Predictions of a model fitted to DFT (not first-principles results).

Q: What does ML-r2SCAN give for a single Mn ↔ Pd site swap in Au$_2$Bi$_3$Mn$_3$Pd$_8$ in F-43m, no. 216 (charge: 0)?
A: The total energy change on exchanging the positions of two nearby atoms is 0.15 eV.

Task: estimate the ML-r2SCAN result for a single Ni ↔ Mg site swap in GaMg$_2$Ni$_2$ScY in Fm-3m, no. 225 (charge: 0).
Answer: total energy change on exchanging the positions of two nearby atoms 1.35 eV

Q: What does ML-r2SCAN give for a single Cd ↔ Ru site swap in BaCd$_4$Ru$_4$Sr in I4/mmm, no. 139 (charge: 0)?
A: The total energy change on exchanging the positions of two nearby atoms is 0.99 eV.

Q: What does ML-r2SCAN give for a single Pb ↔ Cd site swap in Cd$_2$Pb$_2$Sr$_3$ in I-4m2, no. 119 (charge: 0)?
A: The total energy change on exchanging the positions of two nearby atoms is 0.37 eV.

Task: estimate the ML-r2SCAN result for a single Au ↔ Pd site swap in AuCa$_4$Pd in Fmmm, no. 69 (charge: 0).
Answer: total energy change on exchanging the positions of two nearby atoms 0.04 eV

Q: What does ML-r2SCAN give for a single Mn ↔ Ti site swap in GeMnTi in P4/nmm, no. 129 (charge: 0)?
A: The total energy change on exchanging the positions of two nearby atoms is 0.98 eV.

Q: What does ML-r2SCAN give for a single Ir ↔ Ti site swap in Ir$_5$TaTi$_6$ in Cmmm, no. 65 (charge: 0)?
A: The total energy change on exchanging the positions of two nearby atoms is 1.58 eV.

Q: What does ML-r2SCAN+rVV10 give for a single Cd ↔ Be site swap in BeCdTe$_2$ in P-4m2, no. 115 (charge: 0)?
A: The total energy change on exchanging the positions of two nearby atoms is -0.15 eV.

Task: estimate the ML-r2SCAN result for a single Ni ↔ Zn site swap in BNi$_2$Sn$_2$Zn$_4$ in I4/mmm, no. 139 (charge: 0).
Answer: total energy change on exchanging the positions of two nearby atoms 0.88 eV

Q: What does ML-r2SCAN give for a single Al ↔ Hf site swap in Al$_3$Hf$_2$ in Fdd2, no. 43 (charge: 0)?
A: The total energy change on exchanging the positions of two nearby atoms is 2.71 eV.

Q: What does ML-r2SCAN give for Mn and Pt on each other's sites in MnPt2 in Pnma (charge: 0)?
A: The total energy change on exchanging the positions of two nearby atoms is 0.76 eV.

Task: estimate the ML-r2SCAN result for a single Li ↔ In site swap in InLiS$_2$ in R-3m, no. 166 (charge: 0).
Answer: total energy change on exchanging the positions of two nearby atoms 0.93 eV

Task: estimate the ML-r2SCAN result for a single Hf ↔ C site swap in C$_5$Hf$_2$Lu$_3$Y in Cm, no. 8 (charge: 0).
Answer: total energy change on exchanging the positions of two nearby atoms 7.40 eV

Task: estimate the ML-r2SCAN+rVV10 result for a single Hg ↔ Ga site swap in As$_4$Ga$_2$HgSi in I-42m, no. 121 (charge: 0).
Answer: total energy change on exchanging the positions of two nearby atoms 0.46 eV

Q: What does ML-r2SCAN give for a single S ↔ Zn site swap in C$_{10}$H$_{16}$N$_{10}$S$_2$Zn in C2/c, no. 15 (charge: 0)?
A: The total energy change on exchanging the positions of two nearby atoms is 3.13 eV.

Q: What does ML-r2SCAN give for Zn and Ru on each other's sites in Sr6Pr8ZnRu2O24 in R3m (charge: 0)?
A: The total energy change on exchanging the positions of two nearby atoms is 0.98 eV.